At the ML-r²SCAN level, non-crystalline Zr11.9Ta11.3Lu4.5Hf4.5O67.8 (remark: a learned potential made the glass) shows a static dielectric constant of 19.9.

At the ML-r²SCAN level, non-crystalline Hf27.9Ga6.5O65.6 (remark: a learned potential made the glass) shows a static dielectric constant of 17.7.

At the ML-r²SCAN level, amorphous Ba34S32Te34 (remark: a learned potential made the glass) shows a static dielectric constant of 18.4.

At the ML-r²SCAN level, non-crystalline In38.1Zr1.6O60.3 (remark: a learned potential made the glass) shows a static dielectric constant of 16.5.

According to ML-r²SCAN, non-crystalline Si–Al–O–N (32.6 at.% Si, 3.2 at.% Al, 52.6 at.% O and 11.6 at.% N) (remark: a learned potential made the glass) has a static dielectric constant of 4.78.

At the ML-r²SCAN level, non-crystalline Nb17.4Bi7.6Te6.7O68.3 (remark: a learned potential made the glass) shows a static dielectric constant of 26.3.

At the ML-r²SCAN level, amorphous Mo68Nb32 oxide (remark: a learned potential made the glass) shows a static dielectric constant of 16.2.

According to ML-r²SCAN, amorphous Ag88Ge12 oxide (remark: a learned potential made the glass) has a static dielectric constant of 16.5.

According to ML-r²SCAN, non-crystalline B32.3Na8.6Zr2.2O57 (remark: a learned potential made the glass) has a static dielectric constant of 5.32.

According to ML-r²SCAN, amorphous Si83Y17 oxynitride with 23% N (remark: a learned potential made the glass) has a static dielectric constant of 7.17.

According to ML-r²SCAN, amorphous Si45Ca23Al18B14 oxide (remark: a learned potential made the glass) has a static dielectric constant of 6.50.

At the ML-r²SCAN level, non-crystalline Sn25.2Si5.4In1.7Ti1.3O66.4 (remark: a learned potential made the glass) shows a static dielectric constant of 13.2.

According to ML-r²SCAN, amorphous B46W54 at 2.778 g/cm³ (remark: a learned potential made the glass) has a static dielectric constant of 16.9.

According to ML-r²SCAN, amorphous Fe57Zr43 oxide (remark: a learned potential made the glass) has a static dielectric constant of 19.6.

At the ML-r²SCAN level, non-crystalline AsTeSe (atomic ratio As:Te:Se = 5:65:30) (remark: a learned potential made the glass) shows a static dielectric constant of 29.6.

According to ML-r²SCAN, non-crystalline NbSiSe (atomic ratio Nb:Si:Se = 23:20:57) (remark: a learned potential made the glass) has a static dielectric constant of 10.1.

According to ML-r²SCAN, non-crystalline Hf26Nb3.7Al3.7O66.7 (remark: a learned potential made the glass) has a static dielectric constant of 18.8.

According to ML-r²SCAN, non-crystalline Al–Te–O–N (32.3 at.% Al, 10.8 at.% Te, 30.7 at.% O and 26.2 at.% N) (remark: a learned potential made the glass) has a static dielectric constant of 12.6.

According to ML-r²SCAN, non-crystalline Ti22.7La12.8O64.5 (remark: a learned potential made the glass) has a static dielectric constant of 26.7.

According to ML-r²SCAN, amorphous Ge33In28Sn23Ga16 oxide (remark: a learned potential made the glass) has a static dielectric constant of 12.4.

At the ML-r²SCAN level, amorphous Si74Al26 oxynitride with 50% N (remark: a learned potential made the glass) shows a static dielectric constant of 7.30.

At the ML-r²SCAN level, non-crystalline ZrTe (atomic ratio Zr:Te = 15:85) (remark: a learned potential made the glass) shows a static dielectric constant of 31.0.

At the ML-r²SCAN level, amorphous Hf52Ba26Si22 oxide (remark: a learned potential made the glass) shows a static dielectric constant of 13.3.

According to ML-r²SCAN, non-crystalline Al21Zr11.4Si4.4O63.2 (remark: a learned potential made the glass) has a static dielectric constant of 12.0.